AlNiLa (P-62m)
functional: ML-r²SCAN
interband ε2 (1.25 eV): 30.6

Au6Yb5La (Cmmm)
functional: ML-r²SCAN
interband ε2 (1.25 eV): 16.4

Ga4Ag2YCa (I-4m2)
functional: ML-r²SCAN
interband ε2 (1.25 eV): 35.1

Cu5Co3Ga5Al2Na5 (P3m1)
functional: ML-r²SCAN
interband ε2 (1.25 eV): 20.1

PdAg2Y (Fm-3m)
functional: ML-r²SCAN
interband ε2 (1.25 eV): 17.0

AgTi14Sb (P4/mmm)
functional: ML-r²SCAN
interband ε2 (1.25 eV): 35.8

AuRu2Nb3 (P4/mmm)
functional: ML-r²SCAN
interband ε2 (1.25 eV): 39.6

Sr10TeSF4 (Cm)
functional: ML-r²SCAN
interband ε2 (1.25 eV): 8.9

Co2Au (P-3m1)
functional: ML-r²SCAN
interband ε2 (1.25 eV): 31.6

ZrMgSe (P4/nmm)
functional: ML-r²SCAN
interband ε2 (1.25 eV): 14.4

PtNiY (Cmce)
functional: ML-r²SCAN
interband ε2 (1.25 eV): 33.5

CaHoAu6 (Pmmn)
functional: ML-r²SCAN
interband ε2 (1.25 eV): 27.3